Properties predicted by machine learning (not simulated directly):

ML-GGA-PBEsol predicts that a (107)-oriented Al6PtPd2 surface (Immm) has a surface energy of 1.42 J/m².
ML-r²SCAN predicts that the (102) surface of BeGeAs2 (I-42d) has a surface energy of 0.97 J/m².